Approximate values from a learned model for real and hypothetical materials (not calculations)

Calculations on the (001) surface of Ba2Sr3Ge4 (P21/c) with an ML model of the study of adsorption in HSE06 (starting from r2SCAN's structures) yield a HSE06 ΔE_ads(O) of -1.39 eV.

With ML-r²SCAN, we obtain for a (1 1 0)-oriented surface of cubic TiPd (#221) a r²SCAN adsorption energy of H of -0.80 eV.